Surrogate-model predictions

{"compound": "ordered Hf₀.₅Zr₀.₅O₂", "space_group": "Pc, no. 7", "system": "cobalt–oxygen defect pair (Coᵢ–O_Hf), an ordered alloy", "method": "estimated hybrid DFT (HSE06)", "binding energy (positive if they attract) (O_Hf(-5) + Co_i(-1) → O_Hf–Co_i(-6)) [eV]": 2}
{"compound": "2H-tungsten diselenide", "system": "vacancy–beryllium defect pair (VW–BeW)", "method": "estimated hybrid DFT (HSE06)", "binding energy (positive if they attract) (between neutral defects) [eV]": 1.64}